Approximate values from a learned model for possibly hypothetical materials (not simulated directly).

| crystal | symmetry | theory | remark | result |
|---|---|---|---|---|
| a-Ti0.61Nb0.26Mo0.08Ni0.05 | - | ML-DFT-r2SCAN | a learned potential made the glass | formation energy E_f 0.1 eV atom⁻¹ |
| Si24 Ti1 W7 | Fmmm, No. 69 | ML-DFT-r2SCAN | - | compression modulus 188 GPa |